Estimates for ideal, clean interfaces

Task: estimate the ML-r2SCAN+rVV10 result for C2/m TiO(001) on I4/mcm CoSn2(101).
Answer: work of separation 1.75 J/m²

Task: estimate the ML-r2SCAN+rVV10 result for Pm-3m barium stannate (110) grown on Pa-3 ruthenium diselenide (100).
Answer: work of separation 1.05 J/m²

Task: estimate the ML-r2SCAN+rVV10 result for F-43m aluminum arsenide (100) grown on P2_1/c neodymium disulfide (100).
Answer: work of separation 1.15 J/m²

Q: What does ML-r2SCAN+rVV10 give for C2/m In2Si2O7(010) on R-3m RbDyO2(10-11)?
A: The work of separation is 1.37 J/m².

Task: estimate the ML-r2SCAN+rVV10 result for rhodium(001)/yttrium oxide (110) (remark: this method failed a lab check: a work of adhesion's change between two substrates).
Answer: work of separation 1.76 J/m²

Task: estimate the ML-r2SCAN+rVV10 result for P-3m1 silicon ditelluride (01-11) grown on Pm-3m ZrIr3(100).
Answer: work of separation 3.84 J/m²

Task: estimate the ML-r2SCAN+rVV10 result for P63/mmc Ti(10-10) on R-3c Ni3C(01-12).
Answer: work of separation 5.42 J/m²

Task: estimate the ML-r2SCAN+rVV10 result for P6_222 niobium digermanide (10-10) grown on I-42d zinc tin arsenide (110) (remark: this method failed a lab check: work of separation).
Answer: work of separation 1.61 J/m²

Task: estimate the ML-r2SCAN+rVV10 result for Pnma ThS2(100) on Fm-3m PbSe(100).
Answer: work of separation 0.32 J/m²

Q: What does ML-r2SCAN+rVV10 give for Fd-3m SrPd2(110) grown on P3_221 silica(01-11) (remark: this method failed a lab check: work of separation)?
A: The work of separation is 1.77 J/m².

Q: What does ML-r2SCAN+rVV10 give for Pnma BaCu2S2(100) on I41/amd TiO2(101)?
A: The work of separation is 0.88 J/m².

Task: estimate the ML-r2SCAN+rVV10 result for Cmcm zirconium monosilicide (001) grown on I4/mmm Sr4As2O(001) (remark: this method failed a lab check: work of separation).
Answer: work of separation 1.21 J/m²

Task: estimate the ML-r2SCAN+rVV10 result for Fd-3m LaNi2(100) grown on P-6m2 tungsten carbide (10-10).
Answer: work of separation 3.81 J/m²

Task: estimate the ML-r2SCAN+rVV10 result for Fm-3m Ac(111) on P63/mmc Lu(0001).
Answer: work of separation 1.94 J/m²

Q: What does ML-r2SCAN+rVV10 give for P4/mmm TiAl(101) on P4/nmm NdOCl(001) (remark: this method failed a lab check: work of separation)?
A: The work of separation is 0.51 J/m².

Task: estimate the ML-r2SCAN+rVV10 result for Pm-3m YZn(111) grown on R-3m PdCoO2(01-12).
Answer: work of separation 2.98 J/m²